Learned estimates of DFT results for known or invented materials (not calculations)

ML-r2SCAN0 run on Ba6ScY(BO3)6 in R-3 finished: static dielectric constant = 11
ML-r²SCAN run on ZrTi2O5 in #36 finished: static dielectric constant = 18
ML-r²SCAN run on Sc6VPd3Se3S4 in #87 finished: formation energy = -1.6 eV per atom
ML-r2SCAN+rVV10 with HSE06 band edges run on film of SiSe2(110) on CuGaS2(103) finished: valence offset (film less substrate) = -0.9 eV